Please note that all values here are machine-learned estimates of the indicated method's results, not actual calculations or measurements. Some random noise has been added.

The ML-estimated r2SCAN prediction for the minimum segregation energy (interface minus semiconductor interior, at the most favourable site) of interstitial Ag at the interface that Ge(001) forms with Pt2Ga3 (remark: an idealized interface) is about -1.9 eV.
If ML-estimated r2SCAN is used for one Ti atom in an interstitial position located at the SiGe(001)/Zn boundary (remark: an idealized interface), the resulting energy of segregation (dopant at the optimal interface site minus dopant in the semiconductor) is -1.42 eV.
In the case of Ge on a host lattice site located at the Si(001)/YRh2 boundary (remark: an idealized interface), the bulk-to-interface segregation energy from ML-estimated r2SCAN is about 0.19 eV.
In the case of the Al-on-Si substitution in the interfacial region of ZrSi2/SiGe(001) (remark: an idealized interface), the interfacial segregation energy from ML-estimated r2SCAN is -0.5 eV.
In the ML-estimated r2SCAN description of the NbGe2/Si(001) interface with N occupying one Si site (remark: an idealized interface), the interfacial segregation energy (energy at the preferred interface site, taking the semiconductor interior as zero) is about -2.5 eV.
For the interfacial segregation energy (energy at the preferred interface site, taking the semiconductor interior as zero) of a single B atom replacing Si at the boundary between Si(001) and a film of W (remark: an idealized interface), ML-estimated r2SCAN yields about -0.5 eV.
Result for the Al_i defect at the interface of WB (relaxed from COD 9008954) on Si(001) (remark: an idealized interface), ML-estimated r2SCAN level, interfacial segregation energy: -2.61 eV.
